Estimates for ideal, clean interfaces

{"compound": "Im-3m Li(100) on Pm-3m LaCd(110)", "method": "ML-r2SCAN+rVV10", "work of separation per unit area [J m-2]": 1.2}
{"compound": "I4/mmm Pt2Si(112)/P63/m Ti3Se4(10-10) interface", "method": "ML-r2SCAN+rVV10", "work of separation per unit area [J m-2]": 1.7}
{"compound": "P63/mmc Cr2AlC(0001)/Pmc21 AlGaN2(010) [wurtzite (10-10)] interface", "method": "ML-r2SCAN+rVV10", "remark": "this method failed a lab check: work of separation", "work of separation per unit area [J m-2]": 2.9}
{"compound": "P63/mmc Pt2Si3(10-10)/I-42m Cu2CdSnS4(001) interface", "method": "ML-r2SCAN+rVV10", "remark": "this method failed a lab check: work of separation", "work of separation per unit area [J m-2]": 0.8}
{"compound": "R-3m Ba2NF(10-14)/P-1 In4Sn3O12(001) interface", "method": "ML-r2SCAN+rVV10", "work of separation per unit area [J m-2]": 1.6}
{"compound": "Im-3m Ra(110)/P42/nmc ZrO2(001) interface", "method": "ML-r2SCAN+rVV10", "remark": "this method failed a lab check: work of separation", "work of separation per unit area [J m-2]": 0.9}
{"compound": "P63/mmc CaIn2P2(0001)/P2/c ZnWO4(010) interface", "method": "ML-r2SCAN+rVV10", "work of separation per unit area [J m-2]": 1}
{"compound": "P-3m1 Ag2F(10-10) on I-42m Cu2CdGeTe4(110)", "method": "ML-r2SCAN+rVV10", "remark": "this method failed a lab check: work of separation", "work of separation per unit area [J m-2]": 1}
{"compound": "P63/mmc RhTe(10-11)/P-3m1 Sm2O2S(0001) interface", "method": "ML-r2SCAN+rVV10", "remark": "this method failed a lab check: work of separation", "work of separation per unit area [J m-2]": 0.9}
{"compound": "Pm-3m YZn(100)/Fm-3m SrS(100) interface", "method": "ML-r2SCAN+rVV10", "remark": "this method failed a lab check: work of separation", "work of separation per unit area [J m-2]": 0.8}
{"compound": "R-3m Ti8C5(0001)/P63/mmc K3Bi(0001) interface", "method": "ML-r2SCAN+rVV10", "remark": "this method failed a lab check: work of separation", "work of separation per unit area [J m-2]": 0.8}
{"compound": "Pmc21 InGaN2(110) [wurtzite (10-10)]/P-3m1 Nd2O2S(0001) interface", "method": "ML-r2SCAN+rVV10", "work of separation per unit area [J m-2]": 1.2}
{"compound": "Ccce AuSn4(110)/P4/mmm Ba2Nb5O9(001) interface", "method": "ML-r2SCAN+rVV10", "work of separation per unit area [J m-2]": 0.9}
{"compound": "Fd-3m SrPd2(100)/P42/mnm TiO2(100) interface", "method": "ML-r2SCAN+rVV10", "remark": "this method failed a lab check: work of separation", "work of separation per unit area [J m-2]": 1.2}
{"compound": "Fm-3m PbTe(100)/P4/nmm BiOF(001) interface", "method": "ML-r2SCAN+rVV10", "work of separation per unit area [J m-2]": 0.4}
{"compound": "Im-3m Mo(110)/I4/mcm Ta5Ge3(110) interface", "method": "ML-r2SCAN+rVV10", "work of separation per unit area [J m-2]": 5.1}
{"compound": "P4/mbm Hf3Si2(100) on Fm-3m ThN(100)", "method": "ML-r2SCAN+rVV10", "work of separation per unit area [J m-2]": 3}
{"compound": "Fm-3m Au(111)/P4/mmm MnIr(110) interface", "method": "ML-r2SCAN+rVV10", "work of separation per unit area [J m-2]": 3.3}
{"compound": "P42/mnm Ti2N(111)/P4/nmm BiOF(001) interface", "method": "ML-r2SCAN+rVV10", "remark": "this method failed a lab check: work of separation", "work of separation per unit area [J m-2]": 2.4}
{"compound": "P212121 BaSiO3(001)/P-31m BaSb2O6(11-20) interface", "method": "ML-r2SCAN+rVV10", "work of separation per unit area [J m-2]": 0.8}
{"compound": "Pnma MgB4(001) on P63/mmc SrCuAs(10-10)", "method": "ML-r2SCAN+rVV10", "work of separation per unit area [J m-2]": 1.4}
{"compound": "P6/mmm ScB2(10-11)/Pm-3m MgPd(111) interface", "method": "ML-r2SCAN+rVV10", "work of separation per unit area [J m-2]": 2.7}
{"compound": "I4/mmm XeF2(101)/Fm-3m KBr(100) interface", "method": "ML-r2SCAN+rVV10", "work of separation per unit area [J m-2]": 0.2}
{"compound": "La(111)/Ta3N5(110)", "method": "ML-r2SCAN+rVV10", "remark": "this method failed its lab check", "interface separation energy [J m-2]": 2.2}